Machine-learning estimates for possibly hypothetical materials

compound; symmetry; functional; vibrational free energy at 50 K [meV per atom]
C6H4BrNO; P21/c; ML-r2SCAN+rVV10; 188
TiAs2S6; Fdd2; ML-r²SCAN; 41